Machine-learning estimates, not calculations

- Ti2AlN(0001) (P63/mmc) grown on TiIr3(100) (Pm-3m): surrogate r2SCAN+rVV10 work per unit area to separate the interface into two free surfaces 6.34 J m⁻²
- RbTmO2(10-14) (R-3m) grown on ZnGeP2(110) (I-42d): surrogate r2SCAN+rVV10 work per unit area to separate the interface into two free surfaces 0.76 J m⁻²
- Fm-3m Co2FeAl(100) on R-3m Al4C3(0001): surrogate r2SCAN+rVV10 (remark: this method failed a lab check: work of separation) work per unit area to separate the interface into two free surfaces 2.78 J m⁻²
- CoB(210) (Pnma) grown on CaF2(110) (Fm-3m): surrogate r2SCAN+rVV10 (remark: this method failed a lab check: work of separation) work per unit area to separate the interface into two free surfaces 0.65 J m⁻²
- Pa(110) (I4/mmm) grown on Hf5Ge3(0001) (P63/mcm): surrogate r2SCAN+rVV10 work per unit area to separate the interface into two free surfaces 3.31 J m⁻²
- Nb3Al2C(100) (P4132) grown on ZrSiS(001) (P4/nmm): surrogate r2SCAN+rVV10 work per unit area to separate the interface into two free surfaces 1.81 J m⁻²
- Ama2 Sr2SnS4(010) on P4mm BaTiO3(110): surrogate r2SCAN+rVV10 work per unit area to separate the interface into two free surfaces 1.12 J m⁻²
- MoTe2(001) (P21/m) grown on Ba2ZnN2(101) (I4/mmm): surrogate r2SCAN+rVV10 (remark: this method failed a lab check: work of separation) work per unit area to separate the interface into two free surfaces 0.5 J m⁻²
- TiS3(001) (P21/m) grown on MgCN2(01-12) (R-3m): surrogate r2SCAN+rVV10 work per unit area to separate the interface into two free surfaces 0.4 J m⁻²
- Cr(110) on NbSi2(0001) (C40 structure): surrogate r2SCAN+rVV10 (remark: this method has passed no lab check, and failed one on pairs that react) reversible work per unit area to separate the interface into two free surfaces 4.41 J m⁻²
- Pd(100) (Fm-3m) grown on In4Te3(010) (Pnnm): surrogate r2SCAN+rVV10 (remark: this method failed a lab check: work of separation) work per unit area to separate the interface into two free surfaces 1.84 J m⁻²
- RuB2(100) (Pmmn) grown on LaCuO2(01-12) (R-3m): surrogate r2SCAN+rVV10 (remark: this method failed a lab check: work of separation) work per unit area to separate the interface into two free surfaces 1.78 J m⁻²
- Ti5Se4(110) (I4/m) grown on MgPd(100) (Pm-3m): surrogate r2SCAN+rVV10 work per unit area to separate the interface into two free surfaces 1.66 J m⁻²
- ZrC(100) (Fm-3m) grown on ZnSnAs2(110) (I-42d): surrogate r2SCAN+rVV10 (remark: this method failed a lab check: work of separation) work per unit area to separate the interface into two free surfaces 1.03 J m⁻²
- Mo5Ge3(110) (I4/mcm) grown on MgCu2(111) (Fd-3m): surrogate r2SCAN+rVV10 work per unit area to separate the interface into two free surfaces 3.21 J m⁻²
- BiI3(01-12) (R-3) grown on In6S7(100) (P21/m): surrogate r2SCAN+rVV10 work per unit area to separate the interface into two free surfaces 0.46 J m⁻²